Calculated results with some random noise added

| formula | symmetry | system | method | remark | result |
|---|---|---|---|---|---|
| TiO2 | I41/amd | migration of interstitial N, anatase, charge -1 | approximate r2SCAN | - | kinetic barrier to long-range diffusion (within the (0 0 1) plane) 2.2 eV |
| HfZrO4 | Pc | complex of Y on the Hf sublattice and one W atom in place of a host Hf atom at nearest-neighbour separation, an ordered alloy | approximate HSE06 | - | binding energy (attraction positive) for W_Hf(0) + Y_Hf(-1) → W_Hf–Y_Hf(-1) 0.03 eV |
| monoclinic ZrO2 | P21/c | Ca_Zr substitution paired with magnesium replacing a zirconium atom | approximate HSE06 | the host may rearrange around Ca_Zr–Mg_Zr(0); the host may rearrange around Ca_Zr(0) | binding energy in the neutral charge state 1.11 eV |
| wurtzite GaN | P63mc | Cd_Ga-Mn_Ga pair | approximate HSE06 | - | stabilization energy of the pair in Cd_Ga(-1) + Mn_Ga(+1) → Cd_Ga–Mn_Ga(0) 0.94 eV |
| hafnon (HfSiO4) | - | complex of titanium substituting for hafnium and a hydrogen atom at an interstitial site | approximate HSE06 | - | transition level above valence band (-2/-3) 6.37 eV |
| BeO | P63mc | diffusing Zr interstitials in the +4 charge state, wurtzite | approximate r2SCAN | In r2SCAN a form with the displaced host atom further from the guest, or the host further rearranged, lies up to 0.1 eV below the lowest compact form | rate-limiting migration barrier (in all three dimensions) 2.26 eV |
| diamond | - | Ge on the C sublattice in the first coordination shell of one O atom in place of a host C atom | approximate HSE06 | - | binding energy (positive if they attract) (Ge_C(0) + O_C(+2) → Ge_C–O_C(+2)) 2.09 eV |
| hexagonal La2O3 | - | aluminum substituting for lanthanum paired with nitrogen replacing an oxygen atom | approximate HSE06 | the host may rearrange around Al_La–N_O(+7); Al_La–N_O(+7) may not be converged; Al_La–N_O(+5) may not be converged | thermodynamic +7/+5 level above the valence band 0.31 eV |
| sapphire (Al2O3) | - | missing oxygen atom beside a carbon atom occupying an oxygen site | approximate HSE06 | the host may rearrange around C_O–v_O(-3); a lower state of C_O–v_O(-3) may be missing | binding energy for C_O(-2) + v_O(-1) → C_O–v_O(-3) 0.1 eV |
| monoclinic HfO2 | P21/c | 1NN complex of substitutional S on the O site with one Y atom in place of a host Hf atom | approximate HSE06 | a level of S_O–Y_Hf may be missing | +1/-1 level below the conduction band minimum 3.59 eV |
| β-Ga2O3 | C2/m | N in place of one O atom next to Ti replacing a Ga atom | approximate HSE06 | at or just beyond a band edge in HSE06 | 0/-1 level, VBM-referenced 4.16 eV |
| SiC | F-43m | H in interstitial configuration in charge state +1, 3C | approximate r2SCAN | - | migration barrier (in all three dimensions) 0.57 eV |
| Y3Al5O12 | - | Ti on interstitial sites in the +4 charge state, garnet | approximate r2SCAN | In r2SCAN a form with the displaced host atom further from the guest, or the host further rearranged, lies up to 0.2 eV below the lowest compact form | migration barrier (in all three dimensions) 1.66 eV |
| ZB GaAs | - | As on Ga's site next to Be on Ga's site | approximate HSE06 | - | neutral binding energy 1.6 eV |
| rhombohedral LaAlO3 | - | Ca_int in the +2 charge state | approximate r2SCAN | - | migration enthalpy (along [1 2 -1]) 0.99 eV |
| rhombohedral LiTaO3 | - | F interstitial with charge -1 | approximate HSE06 | - | migration energy (in all three dimensions) 1.02 eV |
| Y2O3 | Ia-3 | interstitial Ru diffusion, bixbyite, charge +1, unpaired electrons: 1 | approximate HSE06 | If the spin changes on the way, to 3 unpaired electrons, the barrier in r2SCAN could be as low as 2.10 eV; If the spin changes on the way, to 3 unpaired electrons, the barrier in HSE06 could be as low as 2.14 eV | kinetic barrier to long-range diffusion (in all three dimensions) 2.85 eV |
| zinc-blende GaP | F-43m | Mg atom occupying a Ga site next to a P vacancy | approximate HSE06 | - | +2/0 thermodynamic level (from VBM) -0.06 eV |
| SnO | - | +2 state of the Mo interstitial, tetragonal, unpaired electrons: 2 | approximate HSE06 | The search reached its limit of time before it had tried every likely hop, so a lower path is likelier than usual | hopping barrier for long-range diffusion (within the (0 0 1) plane) 1.73 eV |
| Si | Fd-3m | Hf migration by the interstitial mechanism, diamond-cubic, charge 0, unpaired electrons: 2 | approximate HSE06 | If the spin changes on the way, to 0 unpaired electrons, the barrier in HSE06 could be as low as 2.17 eV | migration barrier (in all three dimensions) 2.23 eV |
| rutile GeO2 | - | interstitial Ti with charge +2 | approximate r2SCAN | At the highest saddle the closed shell isn't the lowest electronic state | migration barrier (along [0 0 1]) 2.89 eV |
| diamond-cubic Ge | - | S_Ge-Si_Ge complex | approximate HSE06 | - | binding energy at E_F = mid-gap 0.29 eV |
| tetragonal rutile SnO2 | - | substitutional Zn on the Sn sublattice beside Ga replacing a Sn atom | approximate HSE06 | the host may rearrange around Ga_Sn–Zn_Sn(0) | binding energy (positive if they attract) (Ga_Sn(0) + Zn_Sn(0) → Ga_Sn–Zn_Sn(0)) 1.28 eV |
| tetragonal SrTiO3 | - | interstitial Sn atom carrying total charge +4 | approximate r2SCAN | - | migration enthalpy (in all three dimensions) 1.76 eV |
| Ni | - | Zr_Ni bound to a nearest-neighbour Ni vacancy, fcc | approximate r2SCAN | - | migration energy (in all three dimensions) 1.25 eV |